Estimates for ideal, clean interfaces

Task: estimate the ML-predicted r2SCAN+rVV10 result for orthorhombic perovskite BaTiO3(100) covered by cubic LaPt2(111) (remark: this method failed a lab check: work of separation).
Answer: work of separation 2.54 J/m²

Task: estimate the ML-predicted r2SCAN+rVV10 result for monoclinic As2Se3(010) covered by hexagonal SrCuAs(10-10).
Answer: work of separation 0.65 J/m²

Task: estimate the ML-predicted r2SCAN+rVV10 result for TiSi2(010) (Fddd) covered by cubic SrMg(110).
Answer: work of separation 1.81 J/m²

Q: What does ML-predicted r2SCAN+rVV10 give for mullite-type Bi2Al4O9(010) covered by cubic perovskite KMgH3(110)?
A: The work of separation is 0.58 J/m².